Estimated by a model fitted to DFT

At the surrogate r²SCAN+rVV10 level, ScN (100) [Fm-3m] with a MoSi2 (001) [I4/mmm] overlayer (remark: this method failed a lab check: work of separation) shows a work of separation per unit area of 3.22 J m⁻².

According to surrogate r²SCAN+rVV10, Ta2O5 (100) [C2/c] with a Ni (111) [Fm-3m] overlayer (remark: this method failed a lab check: work of separation) has a work of separation per unit area of 1.18 J m⁻².

According to surrogate r²SCAN+rVV10, P63/mmc Ho(0001) on I4/mmm TiGa3(101) has a work of separation per unit area of 3.18 J m⁻².

At the surrogate r²SCAN+rVV10 level, Ca3BiN (110) [Pm-3m] with a Ru (10-11) [P63/mmc] overlayer (remark: this method failed a lab check: work of separation) shows a work of separation per unit area of 1.69 J m⁻².

At the surrogate r²SCAN+rVV10 level, Al (111) [Fm-3m] with a Tb (10-10) [P63/mmc] overlayer shows a work of separation per unit area of 2.52 J m⁻².

According to surrogate r²SCAN+rVV10, Ag3Sn (100) [Pmmn] with a Ta5B6 (010) [Cmmm] overlayer has a work of separation per unit area of 2.72 J m⁻².

According to surrogate r²SCAN+rVV10, F-43m AlSb(110) on Imma Zn2SnO4(100) [spinel (110)] has a work of separation per unit area of 1.71 J m⁻².

At the surrogate r²SCAN+rVV10 level, Fm-3m PrN(100) on Pnma SrHfO3(010) shows a work of separation per unit area of 1.42 J m⁻².

At the surrogate r²SCAN+rVV10 level, P63/mmc Ti(0001) on Cmcm Nb2B3(111) shows a work of separation per unit area of 4.69 J m⁻².

According to surrogate r²SCAN+rVV10, ZrRh3 (100) [Pm-3m] with an YP (100) [Fm-3m] overlayer has a work of separation per unit area of 3.99 J m⁻².

At the surrogate r²SCAN+rVV10 level, Fm-3m LuS(100) on Pnna GeAsSe(001) (remark: this method failed a lab check: work of separation) shows a work of separation per unit area of 0.85 J m⁻².

At the surrogate r²SCAN+rVV10 level, P63/mmc Ru2B3(10-10) on Cmme Pb2OClF(001) (remark: this method failed a lab check: work of separation) shows a work of separation per unit area of 1.19 J m⁻².

At the surrogate r²SCAN+rVV10 level, Er2O2Se (01-11) [P-3m1] with a WC (11-20) [P-6m2] overlayer (remark: this method failed a lab check: work of separation) shows a work of separation per unit area of 1.61 J m⁻².

According to surrogate r²SCAN+rVV10, InF3 (10-14) [R-3c] with an YCo5 (10-10) [P6/mmm] overlayer (remark: this method failed a lab check: work of separation) has a work of separation per unit area of 3.11 J m⁻².

According to surrogate r²SCAN+rVV10, Fd-3m LuRh2(111) on Fm-3m Ca(111) has a work of separation per unit area of 2.83 J m⁻².

At the surrogate r²SCAN+rVV10 level, TmNiSb (110) [F-43m] with an AgI (110) [F-43m] overlayer shows a work of separation per unit area of 1.5 J m⁻².

According to surrogate r²SCAN+rVV10, InAs (110) [F-43m] with a Ta (100) [Im-3m] overlayer (remark: this method failed a lab check: work of separation) has a work of separation per unit area of 2.86 J m⁻².

According to surrogate r²SCAN+rVV10, NaBr (100) [Fm-3m] with a PdCoO2 (0001) [R-3m] overlayer (remark: this method failed a lab check: work of separation) has a work of separation per unit area of 1.13 J m⁻².

According to surrogate r²SCAN+rVV10, Au (001)/LiYF4 (101) (remark: this method failed a lab check: a work of adhesion's change between two substrates) has an interface separation energy of 0.41 J m⁻².

At the surrogate r²SCAN+rVV10 level, Nb (110) [Im-3m] with a Ta3Al2C (110) [P4132] overlayer shows a work of separation per unit area of 4.03 J m⁻².

At the surrogate r²SCAN+rVV10 level, Li(110) on TaN(11−20) (ε-TaN structure) (remark: this method has passed no lab check, and failed one on pairs that react) shows an interface separation energy of 2.15 J m⁻².

According to surrogate r²SCAN+rVV10, C2/m TiO(20-1) on Cmcm NiB(111) has a work of separation per unit area of 2.99 J m⁻².

According to surrogate r²SCAN+rVV10, La (111)/LiCl (001) (remark: this method failed a lab check: a work of adhesion's change between two substrates) has an interface separation energy of 0.41 J m⁻².

According to surrogate r²SCAN+rVV10, LuPd (100) [Pm-3m] with a V2C (110) [Pbcn] overlayer has a work of separation per unit area of 3.69 J m⁻².

According to surrogate r²SCAN+rVV10, ZrAl3 (001) [I4/mmm] with a Zr5Al3C (10-10) [P63/mcm] overlayer has a work of separation per unit area of 3.3 J m⁻².

At the surrogate r²SCAN+rVV10 level, BeTe (111)A [F-43m] with a Hf5Si3 (0001) [P63/mcm] overlayer (remark: this method failed a lab check: work of separation) shows a work of separation per unit area of 2.74 J m⁻².

According to surrogate r²SCAN+rVV10, LuNbO4 (22-1) [C2/c] with an Ar (111) [Fm-3m] overlayer has a work of separation per unit area of 0.17 J m⁻².

At the surrogate r²SCAN+rVV10 level, LaBO3 (100) [Pnma] with an Ag (111) [Fm-3m] overlayer (remark: this method failed a lab check: work of separation) shows a work of separation per unit area of 0.72 J m⁻².

At the surrogate r²SCAN+rVV10 level, Fd-3m PrPt2(111) on P63/mmc BN(0001) (remark: this method failed a lab check: work of separation) shows a work of separation per unit area of 0.65 J m⁻².

At the surrogate r²SCAN+rVV10 level, Im-3m V(110) on Fm-3m MnSe(100) (remark: this method failed a lab check: work of separation) shows a work of separation per unit area of 2.42 J m⁻².

According to surrogate r²SCAN+rVV10, HoAs (100) [Fm-3m] with a Mo3B2 (201) [P4/mbm] overlayer has a work of separation per unit area of 2.2 J m⁻².

According to surrogate r²SCAN+rVV10, I-4 Ni3P(110) on P4/mmm NbIr(110) has a work of separation per unit area of 4.02 J m⁻².